compound; symmetry; system; method; remark; result
Sc2Sb on Ge(111); -; -; ML-r²SCAN with HSE06 band edges; this method failed a lab check; Ec − EF at the interface 0.37 eV
actinium dihydride (111) on a cesium sulfide (100) substrate; -; -; ML-r²SCAN+rVV10 with HSE06 band edges; this method failed a lab check; Ec − EF at the interface 1.13 eV
ScSb3S6; P21/m; -; ML-r2SCAN meta-GGA; -; static dielectric constant 39.8
Ta2W15In2Sb; Pmm2; -; ML-r2SCAN meta-GGA; -; intrinsic resistivity at 300 K 19.4 μΩ cm
a-Al0.7In0.3O1.5/silicon gate stack; -; -; ML-r²SCAN with hybrid band edges; "a learned potential made the glass; this method failed a lab check"; conduction-edge offset (insulator minus the semiconductor) 0.00 eV
crystalline MoTiN2 on amorphous HfSiO4 with 7 O/nm² between them; -; -; ML-r2SCAN meta-GGA; "a learned potential made the glass; this method failed a lab check"; effective work function 6.01 eV
Co2PdGa3; P4/mmm; -; ML-r2SCAN meta-GGA; -; K0 173 GPa
a-Sb20Sn9Te71; -; -; ML-r²SCAN+rVV10; a learned potential made the glass; E-modulus 21.9 GPa
Lu6CdGeO12; C2/c; -; ML-HSE06 hybrid DFT; -; predicted Eg 4.36 eV
a-Ca0.36Si0.36Y0.28O1.5; -; -; ML-r²SCAN+rVV10; a learned potential made the glass; E-modulus 84 GPa
SmCo2Al; Pmma; (013) surface; ML-RPBE; -; Cl adsorption energy (RPBE) -2.10 eV
Co2Al3; I4/mmm; interchange of one Al atom and one Co atom, charge: 0; ML-r2SCAN meta-GGA; -; formation energy of a pair of neighbouring anti-site defects 2.07 eV